Approximate values from a learned model for real and hypothetical materials:

Mg3SiCl2 [Fddd] | ML-DFT (r2SCAN) | formation energy -0.99 eV/atom